# Values estimated by a neural network for possibly hypothetical materials (not first-principles results)

We ran ML-r2SCAN+rVV10 with HSE06 band edges on Fm-3m SrCl2(111) on Pnma Bi2S3(100) and found that its valence offset (film less substrate) is -1.77 eV. We ran ML-r2SCAN+rVV10 with HSE06 band edges on Fd-3m La2Hf2O7(110) on Cmc21 HfGeTe4(010) and found that its valence offset (film less substrate) is -2.29 eV. We ran ML-r2SCAN+rVV10 with HSE06 band edges on hexagonal MoS2(0001) on cubic Si(111) and found that its valence offset (film less substrate) is -0.08 eV. We ran ML-r2SCAN+rVV10 with HSE06 band edges on hexagonal perovskite Ba5Ta4O15(0001) on cubic Si(110), fit 2 and found that its valence offset (film less substrate) is -1.12 eV. When monoclinic Ag2SiS3(001) on cubic MgSe(100) is calculated with ML-r2SCAN+rVV10 with HSE06 band edges, the valence offset (film less substrate) is -0.31 eV. We ran ML-r2SCAN+rVV10 with HSE06 band edges on cubic YN(100) on orthorhombic CaSnO3(010) and found that its valence offset (film less substrate) is 2.20 eV. We ran ML-r2SCAN+rVV10 with HSE06 band edges on monoclinic Zn2V2O7(021) on tetragonal CuAlSe2(101) and found that its valence offset (film less substrate) is -2.62 eV. We ran ML-r2SCAN+rVV10 with HSE06 band edges on cubic RbF(100) on orthorhombic Rb2PtS2(001) and found that its valence offset (film less substrate) is -4.44 eV. When Pnma Cd2GeAs4(001) on Fm-3m Mg2Si(111) is calculated with ML-r2SCAN+rVV10 with HSE06 band edges, the valence offset (film less substrate) is -0.21 eV. We ran ML-r2SCAN+rVV10 with HSE06 band edges on cubic BAs(110) on cubic BaSnO3(100) and found that its valence offset (film less substrate) is 2.37 eV. When Fm-3m Rb2O(100) on Pnma CaSnO3(100) is calculated with ML-r2SCAN+rVV10 with HSE06 band edges, the valence offset (film less substrate) is 3.47 eV. We ran ML-r2SCAN+rVV10 with HSE06 band edges on orthorhombic RuP2(101) on tetragonal Ba2SnO4(001) and found that its valence offset (film less substrate) is 2.73 eV. We ran ML-r2SCAN+rVV10 with HSE06 band edges on rhombohedral NaLuS2(10-14) on cubic ThO2(110) and found that its valence offset (film less substrate) is 2.08 eV. We ran ML-r2SCAN+rVV10 with HSE06 band edges on monoclinic InTaO4(110) on hexagonal Si3N4(11-20) and found that its valence offset (film less substrate) is -1.70 eV. When orthorhombic ZnGeN2(010) on orthorhombic CsCuO(100) is calculated with ML-r2SCAN+rVV10 with HSE06 band edges, the valence offset (film less substrate) is -1.27 eV. We ran ML-r2SCAN+rVV10 with HSE06 band edges on rhombohedral NaHoS2(0001) on tetragonal BaO2(001) (remark: 4f levels left out) and found that its valence offset (film less substrate) is 1.27 eV. When hexagonal GdInO3(10-10) on rhombohedral CuGaO2(01-12) is calculated with ML-r2SCAN+rVV10 with HSE06 band edges (remark: 4f levels left out), the valence offset (film less substrate) is -1.70 eV. When Fm-3m RbF(100) on I-42d SiO2(100) is calculated with ML-r2SCAN+rVV10 with HSE06 band edges, the valence offset (film less substrate) is 1.97 eV. When orthorhombic AgCu2PS4(110) on orthorhombic CdP2(100) is calculated with ML-r2SCAN+rVV10 with HSE06 band edges, the valence offset (film less substrate) is -0.41 eV. We ran ML-r2SCAN+rVV10 with HSE06 band edges on F-43m LiZnP(110) on F-43m GaP(110) and found that its valence offset (film less substrate) is 0.32 eV. When cubic ZrOS(100) on tetragonal Ag2BaGeS4(001) is calculated with ML-r2SCAN+rVV10 with HSE06 band edges, the valence offset (film less substrate) is -1.09 eV. We ran ML-r2SCAN+rVV10 with HSE06 band edges on rhombohedral LiCoO2(10-14) on cubic Ge(110) and found that its valence offset (film less substrate) is -2.17 eV. We ran ML-r2SCAN+rVV10 with HSE06 band edges on tetragonal Ga2AsP(112) [zincblende (110)] on tetragonal ZnGeP2(110) and found that its valence offset (film less substrate) is 0.20 eV. We ran ML-r2SCAN+rVV10 with HSE06 band edges on α-Li3N(10-10) on orthorhombic SrCaGe(001), fit 2 and found that its valence offset (film less substrate) is -1.43 eV. When trigonal SrGeTeO6(11-22) on tetragonal SrS2(001) is calculated with ML-r2SCAN+rVV10 with HSE06 band edges, the valence offset (film less substrate) is -3.48 eV. When hexagonal CdSe(11-20) on hexagonal AlN(11-20) is calculated with ML-r2SCAN+rVV10 with HSE06 band edges, the valence offset (film less substrate) is 1.22 eV. We ran ML-r2SCAN+rVV10 with HSE06 band edges on cubic SrN2O6(111) on hexagonal InN(11-20) and found that its valence offset (film less substrate) is -3.58 eV. We ran ML-r2SCAN+rVV10 with HSE06 band edges on hexagonal WS2(0001) on trigonal MgBr2(0001) and found that its valence offset (film less substrate) is 2.50 eV. We ran ML-r2SCAN+rVV10 with HSE06 band edges on cubic BaF2(111) on chalcopyrite AgAlTe2(110) and found that its valence offset (film less substrate) is -4.71 eV. When trigonal CaO2H2(0001) on columbite-type MgNb2O6(100) is calculated with ML-r2SCAN+rVV10 with HSE06 band edges, the valence offset (film less substrate) is -0.26 eV. When rhombohedral InF3(01-12) on trigonal La2O2S(0001), fit 2 is calculated with ML-r2SCAN+rVV10 with HSE06 band edges, the valence offset (film less substrate) is -4.26 eV. We ran ML-r2SCAN+rVV10 with HSE06 band edges on F-43m CuBr(110) on P4/nmm LaCuOS(001) and found that its valence offset (film less substrate) is -0.32 eV.